glassy Hf21.5Al5.6Sc5.6Zr2.5O64.8 by ML-r2SCAN+rVV10 (remark: a learned potential made the glass) -> Young's modulus 149 GPa
amorphous Si0.44Y0.43Al0.13O1.72 by ML-r2SCAN+rVV10 (remark: a learned potential made the glass) -> Young's modulus 96 GPa
amorphous Ta41As15Te44 by ML-r2SCAN+rVV10 (remark: a learned potential made the glass) -> Young's modulus 47.9 GPa
amorphous Al0.47Si0.37Y0.16O1.685 by ML-r2SCAN+rVV10 (remark: a learned potential made the glass) -> Young's modulus 102 GPa
amorphous B87N13 (2.943 g/cm3) by ML-r2SCAN+rVV10 (remark: a learned potential made the glass) -> Young's modulus 559 GPa
amorphous B58Si33P9 oxide by ML-r2SCAN+rVV10 (remark: a learned potential made the glass) -> Young's modulus 36.9 GPa
amorphous As11Ge18Sb5Se66 by ML-r2SCAN+rVV10 (remark: a learned potential made the glass) -> Young's modulus 14.6 GPa
amorphous Si0.88Ba0.06P0.06O1.97 by ML-r2SCAN+rVV10 (remark: a learned potential made the glass) -> Young's modulus 61 GPa